Machine-learning estimates, not calculations

{"formula": "Fm-3m ZrB12(100) on Fm-3m ThSe(100)", "xc": "surrogate r2SCAN+rVV10", "separation work [J m⁻²]": 2.52}
{"formula": "cubic Co₂MnSi(111)/bcc Na(110) stack", "xc": "surrogate r2SCAN+rVV10", "separation work [J m⁻²]": 1.61}
{"formula": "hexagonal Ti₂GaC(0001)/rhombohedral Y₆WO₁₂(10-11) stack", "xc": "surrogate r2SCAN+rVV10", "remark": "this method failed a lab check: work of separation", "separation work [J m⁻²]": 2.39}
{"formula": "orthorhombic IrGe(011)/fcc Rh(111) stack", "xc": "surrogate r2SCAN+rVV10", "separation work [J m⁻²]": 3.4}
{"formula": "hexagonal MoN(10-11)/tetragonal MoO₂(101) stack", "xc": "surrogate r2SCAN+rVV10", "separation work [J m⁻²]": 2.7}
{"formula": "Fm-3m NiSi2(110) on C2/c Cu6Sn5(001)", "xc": "surrogate r2SCAN+rVV10", "separation work [J m⁻²]": 1.84}
{"formula": "tetragonal PbF₄(001)/tetragonal K₂PtCl₄(001) stack", "xc": "surrogate r2SCAN+rVV10", "separation work [J m⁻²]": 0.41}
{"formula": "cubic TiRu(110)/tetragonal Cu₂ZnGeSe₄(101) stack", "xc": "surrogate r2SCAN+rVV10", "remark": "this method failed a lab check: work of separation", "separation work [J m⁻²]": 2.68}
{"formula": "P41212 SiO2(001) on Pm-3m Ca3BiN(100)", "xc": "surrogate r2SCAN+rVV10", "separation work [J m⁻²]": 3.23}
{"formula": "I4/mmm Pt2Si(100) on C2/c Ta2O5(110)", "xc": "surrogate r2SCAN+rVV10", "remark": "this method failed a lab check: work of separation", "separation work [J m⁻²]": 1.12}
{"formula": "tetragonal V₃B₂(110)/B2 HoRh(110) stack", "xc": "surrogate r2SCAN+rVV10", "separation work [J m⁻²]": 4.04}
{"formula": "Fm-3m PtIn2(110) on P42/mnm TiO2(110)", "xc": "surrogate r2SCAN+rVV10", "remark": "this method failed a lab check: work of separation", "separation work [J m⁻²]": 1.01}
{"formula": "D022 NbGa₃(101)/trigonal AgScSe₂(10-12) stack", "xc": "surrogate r2SCAN+rVV10", "remark": "this method failed a lab check: work of separation", "separation work [J m⁻²]": 1.45}
{"formula": "cubic Fe(110)/orthorhombic CaTi₂O₄(010) stack", "xc": "surrogate r2SCAN+rVV10", "separation work [J m⁻²]": 2.86}
{"formula": "fcc Ag(100)/tetragonal TaAs(001) stack", "xc": "surrogate r2SCAN+rVV10", "separation work [J m⁻²]": 2.75}
{"formula": "L12 NbIr₃(111)/cubic ScPd₃(110) stack", "xc": "surrogate r2SCAN+rVV10", "separation work [J m⁻²]": 3.89}
{"formula": "hexagonal Re(10-10)/orthorhombic YF₃(010) stack", "xc": "surrogate r2SCAN+rVV10", "remark": "this method failed a lab check: work of separation", "separation work [J m⁻²]": 0.49}
{"formula": "orthorhombic PtGeSe(010)/cubic BaSnO₃(100) stack", "xc": "surrogate r2SCAN+rVV10", "separation work [J m⁻²]": 0.62}
{"formula": "fcc Pd(110)/hexagonal CaIn₂P₂(0001) stack", "xc": "surrogate r2SCAN+rVV10", "remark": "this method failed a lab check: work of separation", "separation work [J m⁻²]": 3.34}
{"formula": "Im-3m Mo(100) on Pmmn Ag3Sn(001)", "xc": "surrogate r2SCAN+rVV10", "separation work [J m⁻²]": 3.19}
{"formula": "hexagonal Ru(10-10)/hexagonal AlB₂(0001) stack", "xc": "surrogate r2SCAN+rVV10", "separation work [J m⁻²]": 4.96}
{"formula": "hexagonal Nb₂GaC(0001)/α-Mg₃Sb₂(0001) stack", "xc": "surrogate r2SCAN+rVV10", "remark": "this method failed a lab check: work of separation", "separation work [J m⁻²]": 2.43}
{"formula": "R-3m NaLuS2(10-14) on Cmc21 Rb2Se3(010)", "xc": "surrogate r2SCAN+rVV10", "separation work [J m⁻²]": 0.55}
{"formula": "kesterite Cu₂ZnGeTe₄(001)/cubic GaSb(100) stack", "xc": "surrogate r2SCAN+rVV10", "separation work [J m⁻²]": 1.46}